Estimates for ideal, clean interfaces

With ML-predicted r2SCAN+rVV10, we obtain for Pm-3m LuMg(110) on I4/m Nb5Te4(110) a separation work of 1.61 J/m².
With ML-predicted r2SCAN+rVV10, we obtain for Ti5Se4(100)/Ta3Al2C(110) a separation work of 1.54 J/m².
Calculations on La10Si8O3(10-10)/MnPt(101) with ML-predicted r2SCAN+rVV10 yield a separation work of 2.49 J/m².
Calculations on MoSi2(101)/Cr(100) with ML-predicted r2SCAN+rVV10 yield a separation work of 3.63 J/m².
With ML-predicted r2SCAN+rVV10, we obtain for TmTl(110)/CaCO3(10-11) (remark: this method failed a lab check: work of separation) a separation work of 1.11 J/m².
With ML-predicted r2SCAN+rVV10, we obtain for TiB(001)/TiB2(10-12) a separation work of 6.67 J/m².
Calculations on Y2C(0001)/Zr2N2S(0001) with ML-predicted r2SCAN+rVV10 (remark: this method failed a lab check: work of separation) yield a separation work of 3.01 J/m².
Calculations on Pnma MoO3(100) on Pnma YF3(010) with ML-predicted r2SCAN+rVV10 yield a separation work of 0.22 J/m².
With ML-predicted r2SCAN+rVV10, we obtain for I4/mmm Pt2Si(112) on Cc Cu2SiSe3(010) (remark: this method failed a lab check: work of separation) a separation work of 1.58 J/m².
With ML-predicted r2SCAN+rVV10, we obtain for trigonal La2O3(0001)/Ge(110) a separation work of 1.08 J/m².
With ML-predicted r2SCAN+rVV10, we obtain for the interface between CuPd(110) and SiC(11−20) (4H type) (remark: this method failed its lab check) an ideal work of separation (W_sep) of 3.08 J/m².
With ML-predicted r2SCAN+rVV10, we obtain for MgCN2(01-12)/Na2HgO2(001) a separation work of 0.48 J/m².
Calculations on the interface between Rh(001) and orthorhombic perovskite-type NaTaO3(120) with ML-predicted r2SCAN+rVV10 (remark: this method failed a lab check: a work of adhesion's change between two substrates) yield an ideal work of separation (W_sep) of 1.3 J/m².
With ML-predicted r2SCAN+rVV10, we obtain for LaRh(010)/V8N(110) a separation work of 2.69 J/m².
With ML-predicted r2SCAN+rVV10, we obtain for Ibam V6Si5(010) on P2/c MgWO4(110) (remark: this method failed a lab check: work of separation) a separation work of 2.04 J/m².
Calculations on P-3m1 TiTe2(0001) on P63/mmc Zr2InN(10-10) with ML-predicted r2SCAN+rVV10 yield a separation work of 1.05 J/m².